GeV4O12 [P1], temperature: 300; ML-r2SCAN+rVV10; lattice contribution to the thermal conductivity at room temperature (directional average, single isotope per element, r2SCAN + BTE) 2.42 W/(m·K)
cadmium aluminum selenide [I-42m]; ML-r2SCAN+rVV10; lattice contribution to the thermal conductivity at room temperature (directional average, single isotope per element, r2SCAN + BTE) 7.0 W/(m·K)
BaAl4CdO9 [C2/c], at 300 K; ML-r²SCAN; kL (no isotope scattering) 3.11 W/(m·K)
Nd3InSe6 [P21212], temperature: 300; ML-r2SCAN+rVV10; lattice contribution to the thermal conductivity at room temperature (directional average, single isotope per element, r2SCAN + BTE) 1.36 W/(m·K)
D-type erbium disilicate, at 300 K; ML-r2SCAN+rVV10; kL (no isotope scattering) 6.1 W/(m·K)
Ca4Zn2Sn5Te11Se [R-3], temperature: 300; ML-r2SCAN+rVV10; lattice contribution to the thermal conductivity at room temperature (directional average, single isotope per element, r2SCAN + BTE) 0.60 W/(m·K)
BiTe3As [I-4], temperature: 300; ML-r2SCAN+rVV10; lattice contribution to the thermal conductivity at room temperature (directional average, single isotope per element, r2SCAN + BTE) 0.80 W/(m·K)
Y4Zr3O12 [P-1], temperature: 300; ML-r²SCAN; lattice contribution to the thermal conductivity at room temperature (directional average, single isotope per element, r2SCAN + BTE) 6.4 W/(m·K)
CdGa2Se2 [R-3m], at 300 K; ML-r²SCAN; kL (no isotope scattering) 2.79 W/(m·K)
Cs3AsTe3 [P21/m]; ML-r2SCAN+rVV10; lattice contribution to the thermal conductivity at room temperature (directional average, single isotope per element, r2SCAN + BTE) 0.290 W/(m·K)
Cs2ZnTiO4 [P21], at 300 K; ML-r²SCAN; kL (no isotope scattering) 0.99 W/(m·K)
C12H14BrCuN2 [P-1]; ML-r²SCAN; lattice contribution to the thermal conductivity at room temperature (directional average, single isotope per element, r2SCAN + BTE) 1.33 W/(m·K)
BaAg2SiF8 [P2/m], at 300 K; ML-r²SCAN; kL (no isotope scattering) 0.86 W/(m·K)
RbScO2 [P212121], at 300 K; ML-r2SCAN+rVV10; kL (no isotope scattering) 1.74 W/(m·K)
BeThN2 [P21/c], temperature: 300; ML-r²SCAN; lattice contribution to the thermal conductivity at room temperature (directional average, single isotope per element, r2SCAN + BTE) 3.7 W/(m·K)
Ba3IrS4Cl [Pnma], at 300 K; ML-r2SCAN+rVV10; kL (no isotope scattering) 1.03 W/(m·K)
Ca2SnSbAs [P21/m], at 300 K; ML-r2SCAN+rVV10; kL (no isotope scattering) 1.75 W/(m·K)
Ba4RhSbO8 [Cmmm], temperature: 300; ML-r²SCAN; lattice contribution to the thermal conductivity at room temperature (directional average, single isotope per element, r2SCAN + BTE) 4.1 W/(m·K)
Ba3Ni2O5 [P2221]; ML-r²SCAN; lattice contribution to the thermal conductivity at room temperature (directional average, single isotope per element, r2SCAN + BTE) 1.92 W/(m·K)
ZnGa2O4 [R-3m], at 300 K; ML-r2SCAN+rVV10; kL (no isotope scattering) 20.0 W/(m·K)
Y2MgSe4 [Fd-3m], at 300 K; ML-r2SCAN+rVV10; kL (no isotope scattering) 5.8 W/(m·K)
CsNdS2 [P63/mmc], temperature: 300; ML-r²SCAN; lattice contribution to the thermal conductivity at room temperature (directional average, single isotope per element, r2SCAN + BTE) 3.12 W/(m·K)
Dy3InO6 [Cmc21]; ML-r²SCAN; lattice contribution to the thermal conductivity at room temperature (directional average, single isotope per element, r2SCAN + BTE) 4.1 W/(m·K)
TaCoSi [F-43m]; ML-r²SCAN; lattice contribution to the thermal conductivity at room temperature (directional average, single isotope per element, r2SCAN + BTE) 39 W/(m·K)
NdAsO4 [I41/a]; ML-r²SCAN; lattice contribution to the thermal conductivity at room temperature (directional average, single isotope per element, r2SCAN + BTE) 8.7 W/(m·K)
Mg2Zn4Ge6As3P9 [C2]; ML-r²SCAN; lattice contribution to the thermal conductivity at room temperature (directional average, single isotope per element, r2SCAN + BTE) 17.9 W/(m·K)
Ac3BiTeS2 [P213], at 300 K; ML-r2SCAN+rVV10; kL (no isotope scattering) 1.83 W/(m·K)
CaVSi4O11 [Pna21], at 300 K; ML-r2SCAN+U; kL (no isotope scattering) 2.09 W/(m·K)
Mg2Ag3As9SeS16 [C2/m], at 300 K; ML-r²SCAN; kL (no isotope scattering) 0.90 W/(m·K)
CsBaLaIrO6 [F-43m]; ML-r²SCAN; lattice contribution to the thermal conductivity at room temperature (directional average, single isotope per element, r2SCAN + BTE) 2.60 W/(m·K)
HgCd2ZnTe4 [P21/m]; ML-r2SCAN+rVV10; lattice contribution to the thermal conductivity at room temperature (directional average, single isotope per element, r2SCAN + BTE) 0.93 W/(m·K)
Ra2Sr(BO3)2 [C2/m], at 300 K; ML-r²SCAN; kL (no isotope scattering) 1.66 W/(m·K)